Estimates, from a fitted model

Columns: ML-estimated elastic stiffness c_33 [gigapascals]; ML-estimated linear coefficient of thermal expansion [ppm/K]
Na<sub>9</sub>Fe<sub>2</sub>N<sub>5</sub>: 91, 24.3
Tm<sub>2</sub>CuAl<sub>4</sub>Ge<sub>2</sub>: 158, 14.1
Rb<sub>9</sub>EuTe<sub>6</sub>: 25.9, 29.3
DyTlNi: 116, 14.7
HfGeSe<sub>4</sub> (I4<sub>1</sub>/amd): 123, 10.1
Mn<sub>2.8</sub>Sn<sub>1.2</sub> (P6<sub>3</sub>/mmc): 153, 19.8
YbP<sub>0.7</sub>V<sub>0.3</sub>O<sub>4</sub>: 268, 6.5
YbB2Ti2C: 318, 7.3
manganese disilicide: 349, 11.0
Pr<sub>2</sub>RhZn<sub>4</sub>: 137, 15.3
CaIF: 20.7, 25.1
BaCF<sub>6</sub>: 82, 24.8
F<sub>2</sub>: 11.0, 44.1
Ca<sub>2</sub>FeFO<sub>3</sub>: 183, 12.5
Ta0.4Nb0.6B1.99 (P6/mmm): 433, 7.0
GdSi<sub>2</sub>Os<sub>2</sub>: 251, 8.0
MgN<sub>2</sub>: 276, 13.2
CO<sub>4</sub>Zr: 315, 5.4
CePd3Si2 (P6/mmm): 206, 12.6
K<sub>4</sub>Sm<sub>6</sub>TeZn<sub>6</sub>O<sub>20</sub>: 182, 12.4
Pr<sub>3</sub>Pd<sub>29</sub>Si<sub>4</sub>B<sub>10</sub>: 250, 11.2
Tl<sub>3</sub>As<sub>0.96</sub>Sb<sub>0.04</sub>Se<sub>3</sub>: 31.0, 23.9
Lu2Fe3Cl12: 35.4, 19.1
potassium lithium tungstate: 41.2, 27.4
Sr<sub>3</sub>La<sub>2</sub>Cl<sub>3</sub>F<sub>9</sub>: 94, 19.6
K<sub>3</sub>RbCr<sub>2</sub>O<sub>8</sub> (P-3m1): 52, 33.5
TlInSe<sub>1.6</sub>Te<sub>0.4</sub> (I4/mcm): 72, 8.0
ErPt<sub>2</sub>Fe<sub>2</sub>C: 300, 9.1
LiV(HO<sub>2</sub>)<sub>2</sub>: 67, 20.6
LuMn<sub>2</sub>Se<sub>2</sub>Ge: 130, 13.0
Ce<sub>0.3</sub>Er<sub>0.7</sub>RhIn<sub>5</sub>: 145, 15.0
CaNb<sub>0.5</sub>As<sub>1.5</sub>O<sub>6</sub> (P-31m): 134, 9.6